Approximate values from a learned model (not calculations)

When ordered OsGe0.25Si0.75(10-1) (P2_1, No. 4) is calculated with ML-r2SCAN, the ionization energy is 4.9 eV. When Na2O2(11-21) (P-62m, No. 189) is calculated with ML-r2SCAN, the ionization energy is 2.7 eV. When SnLiRbSbS4(100) (I-4, No. 82) is calculated with ML-r2SCAN+rVV10, the ionization energy is 5.0 eV. We ran ML-r2SCAN+rVV10 on In2Te5(001) (C2/m, No. 12) and found that its ionization energy is 5.2 eV. When Y2Tl4Se5(100) (P2_1/c, No. 14) is calculated with ML-r2SCAN+rVV10, the ionization energy is 4.4 eV. When the (001) surface of BeS6 (P-1) is calculated with ML-r2SCAN+rVV10, the ionization energy is 5.8 eV. We ran ML-r2SCAN+rVV10 on Hg3CaSb6O18Cl2(110) (P-1, No. 2) and found that its ionization energy is 7.4 eV. We ran ML-r2SCAN+rVV10 on RhSbS(100) (P2_1/c, No. 14) and found that its ionization energy is 5.2 eV. We ran ML-r2SCAN on PbSnNb2Zr2S12(1-21) (P-1, No. 2) and found that its ionization energy is 6.1 eV. When TcMg10As2O17(012) (P-1, No. 2) is calculated with ML-r2SCAN+U, the ionization energy is 4.7 eV. We ran ML-r2SCAN on HfBeN2(10-14) (R-3m, No. 166) and found that its ionization energy is 4.5 eV. We ran ML-r2SCAN on Si3B2N6(11-23) (R-3c, No. 167) and found that its ionization energy is 6.0 eV. We ran ML-r2SCAN+rVV10 on CsSF5(210) (Pnma, No. 62) and found that its ionization energy is 7.2 eV. We ran ML-r2SCAN+U on BiFeO3(001) (Pnma, No. 62) and found that its ionization energy is 5.4 eV. We ran ML-r2SCAN on ZnMg2P2(101) (P-4m2, No. 115) and found that its ionization energy is 4.3 eV. When MoPtO4(001) (P4/n, No. 85) is calculated with ML-r2SCAN+U+rVV10, the ionization energy is 6.7 eV. When the (2-1-13) surface of Ca3RhO6 (R-3) is calculated with ML-r2SCAN, the ionization energy is 4.7 eV. When the (11-20) surface of LaGdN2 (R-3m) is calculated with ML-r2SCAN, the ionization energy is 2.7 eV. We ran ML-r2SCAN on SeO2(001) (Pbca, No. 61) and found that its ionization energy is 7.0 eV. We ran ML-r2SCAN+rVV10 on the (1-20) surface of NaLiNb2O6 (P1) and found that its ionization energy is 6.9 eV. When Nb3Ba2O8(110) (C2/m, No. 12) is calculated with ML-r2SCAN, the ionization energy is 2.6 eV. We ran ML-r2SCAN+rVV10 on Fe2Na3Se4(100) (Pnma, No. 62) and found that its ionization energy is 4.2 eV. When MnTi3O8(100) (Cmmm, No. 65) is calculated with ML-r2SCAN, the ionization energy is 7.3 eV. We ran ML-r2SCAN on Zr2ZnCaN4(001) (Pmna, No. 53) and found that its ionization energy is 3.8 eV. When the (0001) surface of Mo2Si3O12 (P321) is calculated with ML-r2SCAN, the ionization energy is 8.8 eV. When Ga2BaO4(001) (C2/m, No. 12) is calculated with ML-r2SCAN+U+rVV10, the ionization energy is 5.7 eV. We ran ML-r2SCAN on the (11-20) surface of W3MoS8 (P-6m2) and found that its ionization energy is 5.2 eV. When the (130) surface of Co2Ge3O8 (Cmc21) is calculated with ML-r2SCAN, the ionization energy is 5.6 eV. We ran ML-r2SCAN on Fe3GeN2O11(2-1-13) (R3, No. 146) and found that its ionization energy is 6.7 eV. When ordered PbTe0.5S0.5(10-14) (R-3m, No. 166) is calculated with ML-r2SCAN, the ionization energy is 4.7 eV. When Li4SiSe4(100) (P-43m, No. 215) is calculated with ML-r2SCAN, the ionization energy is 5.3 eV. When the (10-11) surface of Sr2Pb(AsO4)2 (R-3m) is calculated with ML-r2SCAN, the ionization energy is 5.3 eV.